Machine-learning estimates for possibly hypothetical materials:

At the ML-r²SCAN level, the YCu2/GaN(000-1) metal-semiconductor junction shows a specific interfacial energy of 0.37 J/m². According to ML-r²SCAN, the ScCu/Si(110) metal-semiconductor junction, with interfacial C has a specific interfacial energy of -0.41 J/m².